Q: What does ML-r²SCAN give for Au2Fe3IrTi2 (space group P4/mmm, tetragonal)?
A: The modulus of rigidity is 65 GPa.

Q: What does ML-r²SCAN give for SiTi8Zr3 (space group P3m1, trigonal)?
A: The ΔE_f is -0.11 eV/atom.

Q: What does ML-r2SCAN with HSE06 band edges give for a V2H/SiGe(001) stack (remark: this method failed a lab check)?
A: The n-type barrier height is 0.65 eV.

Task: estimate the ML-r2SCAN+rVV10 result for La2SSn (space group P63/mmc, hexagonal).
Answer: predicted E_gap 0.00 eV

Q: What does an ML model of the study of adsorption in HSE06 (starting from r2SCAN's structures) give for GeIr3Li2Mn6Pt9 (105) (space group I4mm, tetragonal)?
A: The HSE06 adsorption energy of F is -0.77 eV.

Q: What does ML-r2SCAN with hybrid band edges give for the Si0.8Ga0.2O1.9/Ga2AsSb insulator-semiconductor interface (remark: a learned potential made the glass; this method failed a lab check)?
A: The band offset CBM(Si0.8Ga0.2O1.9) − CBM(Ga2AsSb) is 3.17 eV.

Q: What does ML-HSE06 give for AgAlAsCuS4 (space group P2221, orthorhombic)?
A: The predicted E_gap is 2.06 eV.

Q: What does ML-r²SCAN give for SrCuPdSn2 (space group I-4m2)?
A: The modulus of rigidity is 23.8 GPa.

Task: estimate the ML-r²SCAN result for NbNdO6Zr (space group P-31c, trigonal).
Answer: ε(0) 28.7

Q: What does ML-r2SCAN+rVV10 give for Cl4KNa2Rb (space group P2/m, monoclinic)?
A: The hole mass is 3.5 mₑ.

Q: What does ML-r2SCAN+rVV10 give for Ge3In2Tl (space group P-3m1, trigonal)?
A: The predicted E_gap is 0.00 eV.

Q: What does ML-r2SCAN+rVV10 with HSE06 band edges give for tetragonal InGaAs2(100) [zincblende (110)]/tetragonal HgI2(001)?
A: The band offset VBM(InGaAs2) − VBM(HgI2) is 1.34 eV.

Q: What does ML-r2SCAN+rVV10 give for CaGeSr2Te5Zn (001) (space group P2/m, monoclinic) (from the bulk band edges)?
A: The ionization potential is 4.86 eV.

Task: estimate the ML-r²SCAN result for C2ScTe2TlZr2 (space group R-3m, rhombohedral).
Answer: predicted E_gap 0.00 eV

Task: estimate the ML-r²SCAN result for Ag2CaGeS4 (space group Cc, monoclinic).
Answer: ΔE_f -0.80 eV/atom

Task: estimate the ML-r²SCAN result for amorphous Sc35Zr35Y17Hf13 oxide (remark: a learned potential made the glass).
Answer: DC dielectric constant 21.6